Calculated results with some random noise added

approximate HSE06 hybrid DFT gives the Mg-C pair (Mg_{Hf}–C_{O}) in hafnium oxide (HfO2) (space group Pca2_1) a pairing energy (> 0 is attractive) for C_{O}⁻² + Mg_{Hf}⁻² ⇌ (C_{O}–Mg_{Hf})⁻⁴ of -1.49 eV.